Estimates for ideal, clean interfaces

crystal  functional  remark  interface separation energy [J m-2]
I4/mcm Zr₂Ni(110)/Fm3̄m sodium telluride (111) stack  estimated r2SCAN+rVV10  this method failed a lab check: work of separation  1.22
R3m molybdenum disulfide (0001)/Cmcm dysprosium chloride (001) stack  estimated r2SCAN+rVV10  -  0.18
P2₁3 PdGa(111)/Fm3̄m thorium dioxide (111) stack  estimated r2SCAN+rVV10  this method failed a lab check: work of separation  1.13
P4132 Nb3Al2C(100) on I4/m Ti5Se4(100)  estimated r2SCAN+rVV10  -  1.65